Rough figures, taken from calculations and perturbed at random.

Checked the approximate HSE06+SOC electron barrier from the first layer into the second for AlAs/AlPSb (Sb content 25%), coherently strained to (001)-oriented GaAs and got about -0.30 eV.
Note that the approximate r2SCAN (Ansatz, on a learned potential's structure, grain ang: 18, mesh ang: 48) segregation energy per defect for a Σ = 3 (112) boundary in tungsten with Si_W at the site of large free volume is about 0.28 eV.
Within the approximate r2SCAN+rVV10 with HSE06 band edges approximation, the valence offset (film less substrate) for a film of trigonal HfS<sub>2</sub>(0001) on orthorhombic GeS(100) takes the value about -1.46 eV.
The value we adopt for the approximate HSE06 (VASP, unrelaxed, k points: 2, spin: True) segregation energy from the bulk of the a-Ti<sub>0.62</sub>(Si,Ge)0.38/Si<sub>0.5</sub>Ge<sub>0.5</sub> junction (sample 4) with one Ge atom of the amorphous film (site 6, next to 7 Ti and 2 Si) replaced by S is -2.69 eV.
For Li on Zn's site next to Li on Zn's site in wurtzite ZnO (P63mc) (remark: a level of Li_Zn(0) may be missing; Li_Zn probably holds its hole too weakly here), the approximate HSE06 hybrid DFT binding energy (positive if they attract) (Li_Zn(0) + Li_Zn(0) → Li_Zn–Li_Zn(0)) is 0.09 eV.
Q: What is the approximate PBE0 binding energy (positive if they attract) (C_O(+2) + Ca_Hf(-2) → C_O–Ca_Hf(0)) for the C-Ca pair (C<sub>O</sub>–Ca<sub>Hf</sub>) in monoclinic HfO<sub>2</sub> (P2<sub>1</sub>/c)? A: 1.57 eV.
Turning to Pm-3m TiRe(111) on P4/nmm WO3(001) (remark: this method failed a lab check: a barrier's change between two metals on one substrate), the approximate r2SCAN+rVV10 with HSE06 band edges electron barrier amounts to -0.62 eV.
In the approximate HSE06 hybrid DFT description of Ga diffusing interstitially in bixbyite Sc<sub>2</sub>O<sub>3</sub> (Ia-3, q=+3), the migration barrier (in all three dimensions) is 1.29 eV.
For the binding energy (positive if they attract) (Se_Si(0) + Se_Si(0) → Se_Si–Se_Si(0)) for the Se-Se pair (Se<sub>Si</sub>–Se<sub>Si</sub>) in Si, the approximate HSE06 hybrid DFT value is about 1.92 eV.
In approximate r2SCAN+rVV10 with HSE06 band edges, the conduction offset (film less substrate) associated with a film of orthorhombic InBr(110) on cubic ScAuSn(110) is about 0.72 eV.
Note on a film of monoclinic As<sub>2</sub>Te<sub>3</sub>(001) on rhombohedral Bi<sub>2</sub>Se<sub>3</sub>(0001): valence offset (film less substrate) with approximate r2SCAN+rVV10 with HSE06 band edges is about 0.8 eV.
We report the approximate r2SCAN meta-GGA metastable transition level above valence band (+1/0) for the N-P pair (N<sub>P</sub>–P<sub>In</sub>) in InP as 0.7 eV.
The table lists the approximate HSE06 hybrid DFT binding energy (positive if they attract) (between neutral defects) for the Al-C pair (Al<sub>In</sub>–C<sub>O</sub>) in bixbyite In<sub>2</sub>O<sub>3</sub> as about 1.1 eV.
The approximate HSE06 hybrid DFT segregation energy (from the interior of Si) for the GaP/Si(001) heterojunction with N replacing an interfacial Si atom (1.69×10¹⁴ atoms/cm²) (remark: another sort of site lies lower) is -0.5 eV.
Applied to Sn_Al, Sn_Ga or Sn_In at the In<sub>0.5</sub>Al<sub>0.5</sub>As/In<sub>0.5</sub>Ga<sub>0.5</sub>As(001) interface (1.44×10¹⁴ atoms/cm²), approximate r2SCAN meta-GGA gives the segregation energy (from the interior of In0.5Al0.5As) as -0.08 eV.
